Rough figures, taken from calculations and perturbed at random.

In the approximate r2SCAN+rVV10 with HSE06 band edges description of I4/mmm NbGa3(001) on F-43m AlAs(100) (remark: this method failed a lab check: a barrier's change between two metals on one substrate), the Schottky barrier height for holes is 0.72 eV.
For the energy at the Si site in bulk Si<sub>0.75</sub>Ge<sub>0.25</sub> relative to the main interface site of Al replacing Ge or Si at the interface between Si<sub>0.75</sub>Ge<sub>0.25</sub> and the Si(110) substrate (1.19×10¹⁴ per cm²) (remark: the alloy is an ordered stand-in), approximate hybrid DFT (HSE06) yields -0.1 eV.
Based on approximate DFT (r2SCAN), the energy to move the dopant from the silicon interior to the Si<sub>0.75</sub>Ge<sub>0.25</sub> interior for Pb replacing Ge or Si at the interface between Si<sub>0.75</sub>Ge<sub>0.25</sub> and the Si(001) substrate (1.69×10¹⁴ per cm²) (remark: the alloy is an ordered stand-in) is estimated at about 0.1 eV.
Approximate DFT (r2SCAN) puts the VBO (Si<sub>0.5</sub>Ge<sub>0.5</sub> relative to Ge) for the interface of Si0.5Ge0.5 on Ge(001) (remark: the alloy is an ordered stand-in) at about 0.11 eV.
Method: approximate r2SCAN (Ansatz, on VASP's structure, k points: 4, spin orbit: False); property: bulk-to-site segregation energy; structure: a-Mo<sub>0.33</sub>Si<sub>0.67</sub>/Si interface model 2 with Sb_Si in plane 4 (site 1, 4 Si in the first shell); value: -0.49 eV.
Question: For C on O's site next to Y on Hf's site in monoclinic HfO2 (P21/c), what is the association energy (positive = bound) for (C<sub>O</sub>-Y<sub>Hf</sub>)<sup>2-</sup> formed from C<sub>O</sub><sup>1-</sup> + Y<sub>Hf</sub><sup>1-</sup> in approximate hybrid DFT (HSE06)? Answer: about -0.24 eV.
The approximate hybrid DFT (HSE06) prediction for the migration barrier in all three dimensions of Y migration by the vacancy mechanism in GaSb (F-43m, zinc-blende, on Ga's site, paired with a vacancy of Ga, charge -3) (remark: The lowest form's or the saddle's largest moves, in the smaller cell and then in HSE06, add up to over 0.8 Å, so HSE06's value is less sure) is about 2.22 eV.
The ε(5+/4+) − E<sub>v</sub> obtained with approximate PBE0 for a pair made of carbon on the oxygen site and niobium on the hafnium site in monoclinic hafnium oxide (#14) (remark: C_O–Nb_Hf(+5) may not be converged) is 1.92 eV.
The approximate r2SCAN with HSE06 band edges data give the Schottky barrier height for holes for amorphous ZrO<sub>2</sub> with a crystalline WC metal gate, interfacial oxygen 4.5 nm⁻² (remark: a learned potential made the glass; doubtful) as 2.90 eV.
For the In<sub>0.75</sub>Ga<sub>0.25</sub>As<sub>0.1875</sub>P<sub>0.8125</sub>/Al<sub>0.25</sub>In<sub>0.75</sub>P interface, strained to In<sub>0.5</sub>Ga<sub>0.5</sub>P (001), approximate HSE06+SOC gives the VBO (In<sub>0.75</sub>Ga<sub>0.25</sub>As<sub>0.1875</sub>P<sub>0.8125</sub> relative to In<sub>0.75</sub>Al<sub>0.25</sub>P) as about 0.22 eV.
Density functional theory with approximate hybrid DFT (HSE06) puts the (0 0 1) in-plane migration barrier for In<sub>i</sub> diffusion in wurtzite gallium nitride (#186, 3+ charge state) (remark: In r2SCAN a form with the displaced host atom further from the guest, or the host further rearranged, lies up to 0.3 eV below the lowest compact form) at 1.4 eV.
